Within ML-DD-r²SCANH with spin-orbit coupling, MgBeSe2 in I-42d, No. 122 is found to have a DD-r2SCANH minimum direct gap minus fundamental gap of 0.000 eV.
SrSi(AsO4)2 in C2/m was studied in ML-DD-r²SCANH with spin-orbit coupling, where its DD-r2SCANH minimum direct gap minus fundamental gap equals 0.076 eV.
Ga4GeO8 in C2/m, No. 12 was studied in ML-DD-r²SCANH with spin-orbit coupling, where its DD-r2SCANH minimum direct gap minus fundamental gap equals 0.033 eV.
Rb4AsH in C2/c, No. 15 was studied in ML-DD-r²SCANH with spin-orbit coupling, where its DD-r2SCANH minimum direct gap minus fundamental gap equals 0.046 eV.
BeGaAlTe4 in I-4 was studied in ML-DD-r²SCANH with spin-orbit coupling, where its DD-r2SCANH minimum direct gap minus fundamental gap equals 0.478 eV.
Within ML-DD-r²SCANH with spin-orbit coupling, CsCd4In2XeF21 in Pnma, No. 62 is found to have a DD-r2SCANH minimum direct gap minus fundamental gap of 0.000 eV.
lanthanum phosphate (LaPO4) in Cmc2_1, No. 36 was studied in ML-DD-r²SCANH with spin-orbit coupling, where its DD-r2SCANH minimum direct gap minus fundamental gap equals 0.049 eV.
Within ML-DD-r²SCANH with spin-orbit coupling, Ac3AsSe3 in R3c, No. 161 is found to have a DD-r2SCANH minimum direct gap minus fundamental gap of 0.010 eV.
Within ML-DD-r²SCANH with spin-orbit coupling, MgCaSe2 in I-42d, No. 122 is found to have a DD-r2SCANH minimum direct gap minus fundamental gap of 0.008 eV.
Within ML-DD-r²SCANH with spin-orbit coupling, H20C16N3ClO6 in R-3 is found to have a DD-r2SCANH minimum direct gap minus fundamental gap of 0.031 eV.
Within ML-DD-r²SCANH with spin-orbit coupling, NaAg3Zn2Si2Se8 in P-4, No. 81 is found to have a DD-r2SCANH minimum direct gap minus fundamental gap of 0.017 eV.
Within ML-DD-r²SCANH with spin-orbit coupling, CsKSe2 in Pmc21 is found to have a DD-r2SCANH minimum direct gap minus fundamental gap of 0.073 eV.
GaSbSeS in P6_3mc, No. 186 was studied in ML-DD-r²SCANH with spin-orbit coupling, where its DD-r2SCANH minimum direct gap minus fundamental gap equals 0.468 eV.
Within ML-DD-r²SCANH with spin-orbit coupling, CsCuSe4 in P2/c is found to have a DD-r2SCANH minimum direct gap minus fundamental gap of 0.072 eV.
Within ML-DD-r²SCANH with spin-orbit coupling, K2In4O7 in C2/c, No. 15 is found to have a DD-r2SCANH minimum direct gap minus fundamental gap of 0.020 eV.
Within ML-DD-r²SCANH with spin-orbit coupling, aluminum antimonide (AlSb) in Pm-3n, No. 223 is found to have a DD-r2SCANH minimum direct gap minus fundamental gap of 0.059 eV.
Cd3TaO4(BO3) in Pna2_1, No. 33 was studied in ML-DD-r²SCANH with spin-orbit coupling, where its DD-r2SCANH minimum direct gap minus fundamental gap equals 0.124 eV.
PrCd3H9 in C222_1, No. 20 was studied in ML-DD-r²SCANH with spin-orbit coupling (remark: 4f levels left out), where its DD-r2SCANH minimum direct gap minus fundamental gap equals 0.231 eV.
Within ML-DD-r²SCANH with spin-orbit coupling, La4NbZn3AsO13 in R3 is found to have a DD-r2SCANH minimum direct gap minus fundamental gap of 0.224 eV.
ZnCuLaPN4 in Pc, No. 7 was studied in ML-DD-r²SCANH with spin-orbit coupling, where its DD-r2SCANH minimum direct gap minus fundamental gap equals 0.226 eV.
zinc peroxide (ZnO2) in P-42_1m, No. 113 was studied in ML-DD-r²SCANH with spin-orbit coupling, where its DD-r2SCANH minimum direct gap minus fundamental gap equals 0.147 eV.
C9H15NO3 in P21 was studied in ML-DD-r²SCANH with spin-orbit coupling, where its DD-r2SCANH minimum direct gap minus fundamental gap equals 0.036 eV.
Within ML-DD-r²SCANH with spin-orbit coupling, Cs13Y4TaTi4O23 in R-3 is found to have a DD-r2SCANH minimum direct gap minus fundamental gap of 0.013 eV.
Within ML-DD-r²SCANH with spin-orbit coupling, Ag2InGaSe4 in I-4 is found to have a DD-r2SCANH minimum direct gap minus fundamental gap of 0.000 eV.